ML-r²SCAN predicts that rhombohedral Ho₂GeB₃Ru₄ (101̄1) [R32, #155] has a work function φ of 3.76 eV. ML-GGA-PBEsol predicts that tetragonal CaCu₆Sb₂ (001) [P4/mmm, #123] has a work function φ of 2.48 eV. ML-r²SCAN gives the (110) surface of Sc2N5MgB2 [P4/mbm] a work function φ of 4.38 eV. ML-r²SCAN predicts that tetragonal Pt₂Cu₅Al (100) [P4/mmm, #123] has a work function φ of 4.59 eV.